Machine-learning estimates, not calculations

| formula | functional | remark | result |
|---|---|---|---|
| In(101) [I4/mmm] grown on Sr$_{3}$V$_{2}$O$_{8}$(0001) [R-3m] | estimated r²SCAN+rVV10 | this method failed a lab check: work of separation | work of interfacial separation 0.54 J/m^2 |
| ScGe$_{2}$(010) [Cmcm] grown on Bi$_{2}$S$_{3}$(100) [Pnma] | estimated r²SCAN+rVV10 | this method failed a lab check: work of separation | work of interfacial separation 1.49 J/m^2 |
| TaRu(110) [P4/mmm] grown on Y$_{2}$SiO$_{5}$(10-1) [C2/c] | estimated r²SCAN+rVV10 | this method failed a lab check: work of separation | work of interfacial separation 1.64 J/m^2 |
| YIr$_{2}$(100) [Fd-3m] grown on Re(10-10) [P6$_{3}$/mmc] | estimated r²SCAN+rVV10 | - | work of interfacial separation 4.31 J/m^2 |
| Os(0001) [P6$_{3}$/mmc] grown on AlPO$_{4}$(0001) [P3$_{1}$21] | estimated r²SCAN+rVV10 | this method failed a lab check: work of separation | work of interfacial separation 2.02 J/m^2 |
| TiSi(001) [Pnma] grown on Co(10-10) [P6$_{3}$/mmc] | estimated r²SCAN+rVV10 | - | work of interfacial separation 3.65 J/m^2 |
| Fddd TiGe2(010) on Pbcn MgNb2O6(100) | estimated r²SCAN+rVV10 | this method failed a lab check: work of separation | work of interfacial separation 0.75 J/m^2 |
| Ti$_{2}$N(111) [P4$_{2}$/mnm] grown on PbCl$_{2}$(100) [Pnma] | estimated r²SCAN+rVV10 | this method failed a lab check: work of separation | work of interfacial separation 1.85 J/m^2 |
| Hf$_{5}$Te$_{4}$(110) [I4/m] grown on SrPd$_{2}$(100) [Fd-3m] | estimated r²SCAN+rVV10 | - | work of interfacial separation 1.62 J/m^2 |
| Cr$_{3}$C(010) [Pnma] grown on DyCl$_{3}$(010) [Cmcm] | estimated r²SCAN+rVV10 | this method failed a lab check: work of separation | work of interfacial separation 1.25 J/m^2 |
| Cd(0001) on top of Pt-terminated delafossite-structured PtCoO$_{2}$(0001) | estimated r²SCAN+rVV10 | this method has passed no lab check, and failed one on pairs that react | work of separation (WoS) 3.38 J/m^2 |
| Mo$_{5}$Si$_{3}$(101) [I4/mcm] grown on Ba$_{2}$PCl(0001) [R-3m] | estimated r²SCAN+rVV10 | this method failed a lab check: work of separation | work of interfacial separation 0.87 J/m^2 |
| 6H SiC(0001)A grown on InGaN$_{2}$(100) [Pmc2$_{1}$] [wurtzite (11-20)] | estimated r²SCAN+rVV10 | - | work of interfacial separation 2.88 J/m^2 |
| TeO$_{2}$(110) [P4$_{1}$2$_{1}$2] grown on Nb$_{2}$O$_{5}$(111) [C2/c] | estimated r²SCAN+rVV10 | - | work of interfacial separation 0.9 J/m^2 |
| P-3m1 PtSe2(0001) on Fm-3m SrS(100) | estimated r²SCAN+rVV10 | this method failed a lab check: work of separation | work of interfacial separation 0.4 J/m^2 |
| V$_{8}$N(100) [P4$_{2}$/mnm] grown on NbAs$_{2}$(10-1) [C2/m] | estimated r²SCAN+rVV10 | - | work of interfacial separation 3.39 J/m^2 |
| CaI$_{2}$(0001) [P-3m1] grown on SrP(10-10) [P-62m] | estimated r²SCAN+rVV10 | - | work of interfacial separation 0.29 J/m^2 |
| CoGe(100) [C2/m] grown on CdSe(110) [F-43m] | estimated r²SCAN+rVV10 | this method failed a lab check: work of separation | work of interfacial separation 1.01 J/m^2 |
| Pnma NiGe(001) on Cmcm Hf3AlN(001) | estimated r²SCAN+rVV10 | - | work of interfacial separation 3.16 J/m^2 |
| Pm-3m AuZn(110) on F-43m ScNiSb(110) | estimated r²SCAN+rVV10 | this method failed a lab check: work of separation | work of interfacial separation 2.06 J/m^2 |
| ThS$_{2}$(001) [Pnma] grown on B(10-11) [R-3m] | estimated r²SCAN+rVV10 | - | work of interfacial separation 1.93 J/m^2 |
| CoGa$_{3}$(111) [P4$_{2}$/mnm] grown on MgPd(111) [Pm-3m] | estimated r²SCAN+rVV10 | - | work of interfacial separation 2.93 J/m^2 |
| Pmn21 Cu2HgSiSe4(110) on Fm-3m CaO(100) | estimated r²SCAN+rVV10 | - | work of interfacial separation 0.42 J/m^2 |
| P4/mmm CoPt(001) on Fd-3m Ca2Ta2O7(100) | estimated r²SCAN+rVV10 | this method failed a lab check: work of separation | work of interfacial separation 1.18 J/m^2 |
| TaRu(101) [P4/mmm] grown on Nb$_{3}$Te$_{4}$(10-10) [P6$_{3}$/m] | estimated r²SCAN+rVV10 | - | work of interfacial separation 1.98 J/m^2 |
| DyH$_{2}$(111) [Fm-3m] grown on In$_{4}$Sn$_{3}$O$_{12}$(01-1) [P-1] | estimated r²SCAN+rVV10 | this method failed a lab check: work of separation | work of interfacial separation 2.76 J/m^2 |
| BaMoO$_{3}$(100) [Pm-3m] grown on Ti$_{2}$InN(0001) [P6$_{3}$/mmc] | estimated r²SCAN+rVV10 | - | work of interfacial separation 3.77 J/m^2 |
| SrTl(110) [Pm-3m] grown on V$_{3}$S(110) [I-42m] | estimated r²SCAN+rVV10 | - | work of interfacial separation 1.61 J/m^2 |
| Al(111) on top of SiC(10−10) (4H type) | estimated r²SCAN+rVV10 | this method failed its lab check | work of separation (WoS) 2.6 J/m^2 |
| Ca(111) on top of δ-MoN-structured MoN(10−10) | estimated r²SCAN+rVV10 | this method has passed no lab check, and failed one on pairs that react | work of separation (WoS) 2.35 J/m^2 |
| In(001) [I4/mmm] grown on Ir$_{3}$Ge$_{7}$(110) [Im-3m] | estimated r²SCAN+rVV10 | - | work of interfacial separation 1.78 J/m^2 |
| P63/mmc Ti2AlC(0001) on P-31c Ti3O(10-10) | estimated r²SCAN+rVV10 | - | work of interfacial separation 3.54 J/m^2 |